# Surrogate-model predictions for known or invented materials (not first-principles results)

TaCr2 on ZnO (10-10) was studied in ML-r2SCAN with HSE06 band edges (remark: this method failed a lab check), where its n-type SBH equals -0.1 eV. LaTe on Si (100) was studied in ML-r2SCAN with HSE06 band edges (remark: this method failed a lab check), where its n-type SBH equals 0.4 eV. Pt3Zn on c-BN(110) was studied in ML-r2SCAN with HSE06 band edges (remark: this method failed a lab check), where its n-type SBH equals 2.9 eV. Within ML-r2SCAN with HSE06 band edges, PtAl2 on In2AsP(110) (remark: this method failed a lab check) is found to have an n-type SBH of -0.1 eV. ScIr2 on InAlP2 (001) was studied in ML-r2SCAN with HSE06 band edges (remark: this method failed a lab check), where its n-type SBH equals 0.8 eV. Within ML-r2SCAN with HSE06 band edges, Y5Sn3 on InAlP2(001) (remark: this method failed a lab check) is found to have an n-type SBH of 0.8 eV. Within ML-r2SCAN with HSE06 band edges, PdCoO2 on SiGe(110) (remark: this method failed a lab check) is found to have an n-type SBH of 0.4 eV. Ti3Pd5 on 4H-SiC (000-1) was studied in ML-r2SCAN with HSE06 band edges (remark: this method failed a lab check), where its n-type SBH equals 1.4 eV. ErAu2 on 6H-SiC (0001) was studied in ML-r2SCAN with HSE06 band edges (remark: this method failed a lab check; 4f levels left out), where its n-type SBH equals 1.2 eV. Within ML-r2SCAN with HSE06 band edges, TiCo2Ga on InGaP2 (001) (remark: this method failed a lab check) is found to have an n-type SBH of 0.7 eV. Within ML-r2SCAN with HSE06 band edges, Ta5Si3 on ZnO (10-10) (remark: this method failed a lab check) is found to have an n-type SBH of -0.1 eV. Within ML-r2SCAN with HSE06 band edges, TaAl3 on ZnTe (110) (remark: this method failed a lab check) is found to have an n-type SBH of 1.0 eV. Within ML-r2SCAN with HSE06 band edges, HfNi2Si2 on InGaP2(001) (remark: this method failed a lab check) is found to have an n-type SBH of 0.9 eV. Nb6C5 on BP (001) was studied in ML-r2SCAN with HSE06 band edges (remark: this method failed a lab check), where its n-type SBH equals 1.0 eV. Within ML-r2SCAN with HSE06 band edges, Li on 6H-SiC (0001) (remark: this method failed a lab check) is found to have an n-type SBH of 0.9 eV. Within ML-r2SCAN with HSE06 band edges, ErSi on H-terminated diamond (111) (remark: this method failed a lab check; 4f levels left out) is found to have an n-type SBH of 3.9 eV.